Approximate values from a learned model for known or invented materials.

When amorphous aluminum silicon lanthanum oxynitride (Al0.59Si0.25La0.16O1.349N0.184) is calculated with an ML model of a learned potential, the density is 3.53 g/cm³. When tetragonal VNi3(112)/rhombohedral InF3(10-14) is calculated with ML-r²SCAN+rVV10 (remark: this method failed a lab check), the work of separation is 1.90 J/m². When I4/mmm In(101) on P-6m2 InSe(0001) is calculated with ML-r²SCAN+rVV10 (remark: this method failed a lab check), the work of separation is 0.34 J/m². We ran ML-r2SCAN meta-GGA on Tb2TeSe2 (No. 71) and found that its mean lattice thermal conductivity with one isotope of each element at 300 K by the Boltzmann equation in r2SCAN is 3.9 W/(m K). We ran ML-r²SCAN+U on Ca2CuRh3O8 (Cm) and found that its estimated band gap is 0.08 eV. When MnIn(BO3)2 (No. 2) is calculated with ML-r²SCAN+U (remark: without LO-TO splitting), the top optical phonon is 1282 cm-1. We ran ML-r2SCAN meta-GGA on LuV6Cu7BrO23 (No. 98) and found that its estimated band gap is 0.77 eV. We ran ML-HSE06 hybrid DFT on RbSb2F7 (No. 15) and found that its electronic permittivity is 2.45. When Li2KSc2AlTe6 (Pbcn) is calculated with ML-HSE06 hybrid DFT, the estimated band gap is 1.89 eV. We ran ML-r²SCAN+rVV10 on the (1 1 0) surface plane of Ru4ZnSr2Sn (No. 123) and found that its work function is 3.00 eV. We ran ML-r2SCAN meta-GGA on GeZr2O (No. 15) and found that its shear modulus is 71 GPa. We ran ML-r2SCAN meta-GGA on Al2O3 covered by Nb3Mo (remark: a learned potential made the glass) and found that its unrelaxed work of separation is 2.71 J/m². When monolayer Sb2Te3 on TiN(110) is calculated with ML-r²SCAN+rVV10 with HSE06 band edges (remark: this method failed a lab check), the electron barrier is -0.36 eV. We ran an ML model of a dielectric-dependent hybrid + SOC on a Sr0.5Pb0.5HfO3/YAl0.5Sc0.5O3 heterostructure, pseudomorphic on SrTiO3(001) (remark: this method failed a lab check) and found that its hole barrier from the first layer into the second is 0.94 eV. When Sr2Mn2O5 (C2) is calculated with ML-HSE06 hybrid DFT, the estimated band gap is 2.84 eV. When the (10-11) surface plane of Sr2CaPd2 (No. 148) is calculated with ML-RPBE, the adsorption energy of N by RPBE is 0.21 eV. We ran ML-r²SCAN with hybrid band edges on amorphous Si0.8Ba0.2O1.8 on GaN (remark: a learned potential made the glass; this method failed a lab check) and found that its electron barrier is 3.20 eV. When Na3AsS4 (No. 114) is calculated with ML-HSE06 hybrid DFT, the electronic permittivity is 4.02. When the N impurity in Ni at T = 600 K is calculated with ML-r2SCAN meta-GGA, the free energy of segregation to grain boundaries is -0.85 eV. When Zn3In2(PO4)4 (No. 14) is calculated with ML-r²SCAN and HSE06, the static permittivity is 8.2. When the (1 0 0) surface plane of Tb6Ni2Sn (No. 83) is calculated with ML-RPBE, the adsorption energy of O by RPBE is -3.18 eV. We ran ML-r²SCANh on Li5CuSi3O9 (No. 4) (remark: without LO-TO splitting) and found that its top optical phonon is 1047 cm-1. We ran ML-r²SCAN+rVV10 on the (1 1 2) surface plane of C12H14I6N2 (No. 2) and found that its surface energy is 0.15 J/m2. When Cs3NaLiGdI8 (No. 4) is calculated with ML-r²SCAN+rVV10 (remark: without LO-TO splitting), the top optical phonon is 216 cm-1. We ran ML-r²SCAN+rVV10 with HSE06 band edges on the Pb(001)/orthorhombic perovskite-structured CaZrO3(001) interface and found that its electron barrier is 1.92 eV. When Pt2Sn3 on SiGe(110) is calculated with ML-r²SCAN with HSE06 band edges (remark: this method failed a lab check), the electron barrier is 0.84 eV. When Na4Mn3O8 (No. 155) is calculated with ML-HSE06 hybrid DFT, the estimated band gap is 3.35 eV. When SrAuScTe3 (No. 62) is calculated with ML-HSE06 hybrid DFT, the estimated band gap is 0.92 eV. When a cubic MgAl2O4(111)/tetragonal ZnGa2S4(100) junction is calculated with ML-r²SCAN+rVV10 with HSE06 band edges, the valence offset (film less substrate) is -0.12 eV. When amorphous Si0.4Se0.29As0.21Sn0.1 is calculated with ML-r²SCAN+rVV10 (remark: a learned potential made the glass), the formation energy is -0.10 eV/atom. When the (11-20) surface plane of Sr15Pd5O24 (No. 155) is calculated with ML-r2SCAN meta-GGA, the adsorption energy of O by r2SCAN is 2.00 eV. We ran ML-r²SCAN, quasi-harmonic to first order on ZrSi64 (No. 215) and found that its mean linear thermal expansion at 300 K by r2SCAN is 3.3 10⁻⁶/K.